Predictions of a model fitted to DFT for real and hypothetical materials (not first-principles results).

At the ML-r2SCAN+rVV10 level, LiBr(110) (Fm-3m)/GaSb(110) (F-43m) (remark: this method failed a lab check) shows a work of separation W_sep of 0.4 J/m².
At the ML-r2SCAN+rVV10 level, MoN(11-20) (P6_3mc)/TiO2(110) (P4_2/mnm) (remark: this method failed a lab check) shows a work of separation W_sep of 1.7 J/m².
At the ML model of the study of adsorption in HSE06+D4 (starting from r2SCAN's structures) level, the (010) surface of ZrMnSn3O9 [Cm] shows an energy change on fluorine adsorption using the HSE06 hybrid functional with Grimme's D4 dispersion of -0.6 eV.
At the ML-r2SCAN+rVV10 level, amorphous Ti17Se83 (remark: a learned potential made the glass) shows a ΔE_form of -0.4 eV atom⁻¹.
At the ML-DFT-r2SCAN level, amorphous 74SiO2–15.6In2O3–10.4GeO2 (mol%) (remark: a learned potential made the glass) shows a dielectric constant κ (static) of 6.5.
At the ML-r2SCAN+rVV10 level, HfBa2Cs2Te3P2Se6 [P1] shows a predicted bandgap of 1.1 eV.
According to ML-DFT-r2SCAN, GaSF [Pmn21] has a total (electronic + ionic) dielectric constant of 8.
According to ML-r2SCAN+rVV10, In2SbS3 [Immm] has a ΔEf of -0.4 eV atom⁻¹.
At the ML-DFT-HSE06 level, RbClO4 [Pnma] shows a predicted bandgap of 8.1 eV.
According to ML-DFT-r2SCAN, Ag2AlMgSrF9 [P-1] has a predicted bandgap of 2.9 eV.
According to an ML model of a dielectric-dependent hybrid + SOC, the Sr0.5Pb0.5Zr0.75Ti0.25O3–NaSbO3 heterointerface grown on Ca0.5Pb0.5TiO3(001) (remark: this method failed a lab check) has a ΔEv (Sr0.5Pb0.5Zr0.75Ti0.25O3 relative to NaSbO3) of 1.9 eV.
At the ML-r2SCAN+rVV10 level, a film of In(101) on Ti-ended TiB2(0001) (remark: this method failed a lab check) shows a work of separation W_sep of 3.3 J/m².
At the ML-DFT-r2SCAN level, Ni3Ta/amorphous ZrO2 (remark: a learned potential made the glass) shows an unrelaxed work of adhesion of 2.5 J/m².
At the ML-DFT-r2SCAN level, amorphous Zr35Se30Ba35 (remark: a learned potential made the glass) shows a dielectric constant κ (static) of 17.
According to ML-r2SCAN+rVV10 with HSE06 band edges, ZrSiO4(100) (I4_1/amd) contacted by MnPt(110) (P4/mmm) (remark: this method failed a lab check) has an n-type Schottky barrier height of 2.1 eV.
According to ML-r2SCAN with HSE06 band edges, the Re2P/Si(001) interface, with Ir segregated at the interface (remark: this method failed a lab check) has an n-type Schottky barrier height of 0.6 eV.